| Compound | Symmetry | Method | Remark | Result |
|---|---|---|---|---|
| GaAs/InxGa1−xP (x = 0.5625) heterojunction, (001) orientation, at the in-plane lattice constant of AlP | - | ML-HSE06+SOC | this method failed a lab check | electron barrier from the first layer into the second -0.07 eV |
| amorphous In–Si–Te–Se (17 at.% In, 38 at.% Si, 30 at.% Te and 15 at.% Se) | - | ML-r2SCAN with HSE06's shift | a learned potential made the glass; this method failed a lab check | estimated Tauc gap 0.93 eV |
| Pnma SrCaSi (001) with a Pm-3m TmMg (110) overlayer, fit 2 | - | ML-r2SCAN+rVV10 with HSE06 band edges | this method failed a lab check; 4f levels left out | electron barrier 0.30 eV |
| Ag2GaAlTe4 | I-4, no. 82 | ML-r2SCAN and r2SCAN+rVV10 | - | static permittivity 10.7 |